Surrogate-model predictions

Task: estimate the ML-predicted r²SCAN+rVV10 result for P6/mmm BaAg5(0001) on P63/mmc Zr2InN(0001).
Answer: separation work 2.98 J m⁻²

Q: What does ML-predicted r²SCAN+rVV10 give for Pm-3m SrTiO3(110) on F-43m BeS(110)?
A: The separation work is 1.6 J m⁻².

Task: estimate the ML-predicted r²SCAN+rVV10 result for NbGa3 (112) [I4/mmm] covered by TaGe2 (10-11) [P6222].
Answer: separation work 2.5 J m⁻²

Q: What does ML-predicted r²SCAN+rVV10 give for the interface between Ca (001) and MgO (110) (rock salt type) (remark: this method failed a lab check: a work of adhesion's change between two substrates)?
A: The ideal work of separation (W_sep) is 1.68 J m⁻².

Q: What does ML-predicted r²SCAN+rVV10 give for CuCl (110) [F-43m] covered by Ta6S (10-1) [C2/c] (remark: this method failed a lab check: work of separation)?
A: The separation work is 2.04 J m⁻².

Task: estimate the ML-predicted r²SCAN+rVV10 result for LaCuOSe (102) [P4/nmm] covered by NiSb (10-11) [P63/mmc] (remark: this method failed a lab check: work of separation).
Answer: separation work 1.41 J m⁻²

Task: estimate the ML-predicted r²SCAN+rVV10 result for Mo (111) [Im-3m] covered by SrRuO3 (010) [Pnma].
Answer: separation work 4.47 J m⁻²

Task: estimate the ML-predicted r²SCAN+rVV10 result for Fd-3m HfMo2(111) on P42/mnm GeO2(101) (remark: this method failed a lab check: work of separation).
Answer: separation work 5.34 J m⁻²

Task: estimate the ML-predicted r²SCAN+rVV10 result for P63/mmc Tc(0001) on P6/mmm YGa2(0001).
Answer: separation work 3.28 J m⁻²

Task: estimate the ML-predicted r²SCAN+rVV10 result for Ce(111) on O-ended PtCoO2(01−11) (delafossite structure) (remark: this method has passed no lab check, and failed one on pairs that react).
Answer: ideal work of separation (W_sep) 4.1 J m⁻²

Task: estimate the ML-predicted r²SCAN+rVV10 result for Hf3Si2 (111) [P4/mbm] covered by Ti (10-10) [P63/mmc].
Answer: separation work 4.19 J m⁻²

Task: estimate the ML-predicted r²SCAN+rVV10 result for PdS (110) [P42/m] covered by Ca3SiO (100) [Pnma].
Answer: separation work 2.31 J m⁻²

Task: estimate the ML-predicted r²SCAN+rVV10 result for the interface between Pt (111) and LiF (110) (rock salt type) (remark: this method failed a lab check: a work of adhesion's change between two substrates).
Answer: ideal work of separation (W_sep) 0.62 J m⁻²

Q: What does ML-predicted r²SCAN+rVV10 give for the interface between Os (0001) and N-terminated TaN (10−12) (tungsten carbide structure) (remark: this method has passed no lab check, and failed one on pairs that react)?
A: The ideal work of separation (W_sep) is 3.13 J m⁻².

Task: estimate the ML-predicted r²SCAN+rVV10 result for Zr9S2 (001) [I41/amd] covered by In (001) [I4/mmm].
Answer: separation work 2.75 J m⁻²

Q: What does ML-predicted r²SCAN+rVV10 give for CdTe (111)A [F-43m] covered by Ba2PCl (0001) [R-3m]?
A: The separation work is 0.57 J m⁻².

Q: What does ML-predicted r²SCAN+rVV10 give for BaMg2Sb2 (0001) [P-3m1] covered by GeTe (111) [Fm-3m]?
A: The separation work is 0.55 J m⁻².

Q: What does ML-predicted r²SCAN+rVV10 give for P-6m2 NbN(10-10) on Pnma PdGe(111)?
A: The separation work is 1.45 J m⁻².

Q: What does ML-predicted r²SCAN+rVV10 give for Co (10-11) [P63/mmc] covered by W5Si3 (100) [I4/mcm]?
A: The separation work is 3.14 J m⁻².

Q: What does ML-predicted r²SCAN+rVV10 give for YInO3 (10-10) [P63cm] covered by TbTe (100) [Fm-3m] (remark: this method failed a lab check: work of separation)?
A: The separation work is 1.38 J m⁻².

Q: What does ML-predicted r²SCAN+rVV10 give for P4/mmm PdHg(101) on Immm Li2PdO2(011) (remark: this method failed a lab check: work of separation)?
A: The separation work is 0.85 J m⁻².

Q: What does ML-predicted r²SCAN+rVV10 give for Ta (111) [Im-3m] covered by Dy (0001) [P63/mmc]?
A: The separation work is 3.45 J m⁻².

Task: estimate the ML-predicted r²SCAN+rVV10 result for the interface between Re (0001) and B-terminated TiB2 (0001) (aluminium diboride type) (remark: this method has passed no lab check, and failed one on pairs that react).
Answer: ideal work of separation (W_sep) 5.52 J m⁻²

Q: What does ML-predicted r²SCAN+rVV10 give for PbZrO3 (001) [Pbam] covered by LaOCl (001) [P4/nmm]?
A: The separation work is 0.76 J m⁻².